In0.75Ga0.25As0.75P0.25/AlAs heterostructure, (001) orientation, at the in-plane lattice constant of GaAs by ML-HSE06 with spin–orbit coupling (remark: this method failed a lab check) => conduction band lineup (AlAs measured from In0.75Ga0.25As0.75P0.25) 0.55 eV
Na2CoCuH6 [No. 33] by ML-r2SCAN => CBM effective mass 1.01 m₀
BL NbRuSe4 by ML-r²SCAN+rVV10 (remark: this method failed a lab check) => work of separation W_sep 0.371 J/m2
Ti5Bi2S2O11 [No. 122] by ML-r²SCAN+rVV10 => predicted band gap 1.48 eV
manganese in palladium at 850 K by ML-r2SCAN => free energy change per solute atom on segregation from the bulk to grain boundaries -0.01 eV
DyY2 (11-20) surface [No. 191] by ML-r²SCAN+rVV10 => specific surface energy 1.18 J/m2
P63/mmc BaNiO3(10-10) contacted by C2/c Pd5B2(100) by ML-r²SCAN+rVV10 with HSE06 band edges (remark: this method failed a lab check) => Schottky barrier Φn 0.63 eV
Ti4Si6Se3S2 [P-3m1] by ML-r²SCAN+rVV10 => predicted band gap 0.00 eV